Predictions of a model fitted to DFT for real and hypothetical materials.

| Formula | Space group | System | Method | Remark | Result |
|---|---|---|---|---|---|
| Al8 C1 F6 O16 Sr9 | P2$_{1}$2$_{1}$2$_{1}$ | - | ML-r2SCAN meta-GGA | - | K$_{0}$ 93 GPa |
| amorphous Ca41Si39P20 oxynitride with 39% N | - | - | ML-r2SCAN+rVV10 | a learned potential made the glass | formation energy relative to the pure elements -2.35 eV atom⁻¹ |
| Ba$_{3}$As$_{2}$O$_{8}$(0001) (R$\bar{3}$m)/InGa$_{3}$N$_{4}$(010) (Cm) [wurtzite (11-20)] stack | - | - | ML-r2SCAN+rVV10 | this method failed a lab check | ideal work of separation 0.71 J/m2 |
| a-BSiMgON (23.2 at.% B, 16.8 at.% Si, 3 at.% Mg, 28.5 at.% O and 28.5 at.% N) | - | - | ML-r2SCAN+rVV10 | a learned potential made the glass | mass density (ρ) 2.29 g/cm3 |
| a-Ga-La-O (cation ratio Ga:La = 92:8) | - | - | ML-r2SCAN+rVV10 | a learned potential made the glass | mass density (ρ) 5.34 g/cm3 |
| O6 Sr1 V2 | Pnma | - | ML-r2SCAN meta-GGA | - | m$_{e}$* 6.2 m₀ |
| In$_{0.5625}$Al$_{0.4375}$As$_{0.25}$P$_{0.75}$/Al$_{0.0625}$Ga$_{0.9375}$As$_{0.0625}$Sb$_{0.9375}$ heterojunction (substrate: In$_{0.25}$Al$_{0.75}$Sb(001)) | - | - | ML-HSE06 + spin-orbit coupling | this method failed a lab check | valence band discontinuity ΔE$_{v}$ (positive if higher in the first layer) -0.71 eV |
| Ga8 Nb7 Ni16 O48 Sb1 | R3 | - | ML-r2SCAN meta-GGA | - | shear modulus G 88 GPa |
| Lu1 O19 Ta7 | P$\bar{6}$c2 | - | ML-r2SCAN meta-GGA | - | shear modulus G 53 GPa |
| B1 F4 H11 Mo8 N6 O2 | P$\bar{1}$ | - | ML-r2SCAN+rVV10 | - | effective mass of a hole (m*$_{h}$) 3.9 m₀ |
| Hf3ZrC4 | R-3m | (0001) surface | ML-r2SCAN meta-GGA | - | vacuum work function 3.03 eV |
| NiSi/AlN(0001) stack | - | - | ML-r2SCAN with HSE06 band edges | this method failed a lab check | Schottky barrier to the conduction band 2.67 eV |
| crystalline HfInN$_{2}$/a-ZrO$_{2}$ stack | - | - | ML-r2SCAN meta-GGA | a learned potential made the glass; this method failed a lab check | metal gate effective work function 3.88 eV |
| Cd1 Co1 Ga1 H1 O4 | P$\bar{1}$ | - | ML-HSE06 hybrid DFT | - | ion-clamped dielectric constant 3.75 |
| Bi2 Te3 | P$\bar{3}$c1 | V$_{\mathrm{Te}}$ center | ML-r2SCAN+rVV10 with HSE06 band edges | further charges may be stable | (0/-1) charge transition level above the VBM 0.72 eV |
| GeAsP | P1 | - | ML-r2SCAN meta-GGA | without LO-TO splitting | highest phonon wavenumber at q = 0 (without LO–TO splitting) 385 cm^-1 |